Output of a DFT surrogate (not simulated directly).

At the ML model of a dielectric-dependent hybrid + SOC level, the interface of SrSnO3 with NaSbO3 grown on BiSc0.25In0.75O3(001) (remark: this method failed a lab check) shows a conduction band offset (NaSbO3 relative to SrSnO3) of -1.55 eV.
According to ML-r2SCAN+rVV10, a Ba2HfS4(001) (I4/mmm)/RbF(100) (Fm-3m) junction (remark: this method failed a lab check) has a work of separation (WoS) of 0.43 J m⁻².
At the ML-r2SCAN+D3 level, amorphous Si24Se76 (remark: a learned potential made the glass) shows a ΔE_form of -0.27 eV atom⁻¹.
According to ML-r2SCAN, Y2AgZn3 (Imm2) has a bulk modulus of 73 GPa.
According to ML-r2SCAN with HSE06's shift, amorphous Si0.73Ca0.18Y0.09O1.521N0.169 (remark: a learned potential made the glass; this method failed a lab check) has an estimated optical gap E_opt from Tauc extrapolation of 5.94 eV.
According to ML-r2SCAN+rVV10, K2GeTeS2 (C2/m) has a ΔH_f of -0.98 eV atom⁻¹.
According to ML-r2SCAN, Mg10Sc18Zn3Ag3 (P4mm) has a Drude plasma frequency of 2.21 eV.
According to ML-HSE06, double perovskite La2CoTiO6 has an estimated band gap E_g of 3.80 eV.
According to ML-HSE06 with spin-orbit coupling where it matters, averaged at 300 K, over all directions, Mg4AlSbTe4 (Imm2) (carriers: holes) has a HSE06 mean hole effective mass m_h* of 0.64 mₑ.
According to ML-r2SCAN, the (103) surface of Y2Sc2Tl2O (I4/mmm) has a specific surface energy of 1.28 J m⁻².
According to ML-r2SCAN, amorphous Ta60Ga40 (remark: a learned potential made the glass) has a mass density of 13.37 g/cm3.
According to ML-r2SCAN, Ba on CdZnTe2(001) has a specific interfacial energy of -3.92 J m⁻².
At the ML-r2SCAN+rVV10 level, a CdS(100) (F-43m)/ZrTe(10-10) (P-6m2) junction (remark: this method failed a lab check) shows a work of separation (WoS) of 0.50 J m⁻².
At the ML-r2SCAN with HSE06's shift level, amorphous Ta52Sc24La15Zr9 oxide (remark: a learned potential made the glass; this method failed a lab check) shows an estimated optical gap E_opt from Tauc extrapolation of 4.90 eV.
According to ML-r2SCAN+rVV10, amorphous As47Sb15Te23Se15 (remark: a learned potential made the glass) has a Young's modulus of elasticity of 21.8 GPa.
According to ML-r2SCAN on a learned potential's paths, diffusion of interstitial Au in Au5InGe (P4/mmm) (path: the easiest) has an E_m of 0.17 eV.
At the ML-r2SCAN level, Ca3Si4Ni2PtAu3 (I4/mmm) shows an estimated band gap E_g of 0.00 eV.
At the ML-HSE06 + SOC level, the interface of Ga0.9375In0.0625N with Ga0.1875Al0.8125N grown on GaN(10−10) (remark: this method failed a lab check) shows a conduction band offset (Al0.8125Ga0.1875N relative to In0.0625Ga0.9375N) of 1.01 eV.
At the ML-r2SCAN+rVV10 level, the (110) surface of Sr4Ga3Ge2Bi6 (I4/mmm) shows a specific surface energy of 0.56 J m⁻².
At the ML-HSE06 + SOC level, the interface of In0.3125Al0.3125Ga0.375As0.75Sb0.25 with Al0.8125Ga0.1875As0.25P0.75 grown on GaP(001) (remark: this method failed a lab check) shows a conduction band offset (Al0.8125Ga0.1875As0.25P0.75 relative to In0.3125Al0.3125Ga0.375As0.75Sb0.25) of -0.05 eV.
According to ML-r2SCAN, the a-SiO2/a-HfO2 heterostructure with a ternary oxide interlayer of 75 cation% V and 25 cation% Ga (remark: a learned potential made the glass; this method failed a lab check; the HfO2 is largely crystalline) has a change in threshold voltage of -0.105 V.
According to ML-DD-RSH-CAM, the Pb self-interstitial in Li2PbO2 (C2/c) (remark: further charges may be stable) has a charge-state transition level (+/0) referenced to the VBM of 2.66 eV.
According to ML-r2SCAN, the (121) surface of AcAlO3 (Pnma) has an ionization energy of 6.25 eV.
At the ML-r2SCAN+rVV10 level, amorphous Te52Ge22S26 (remark: a learned potential made the glass) shows a mass density of 4.63 g/cm3.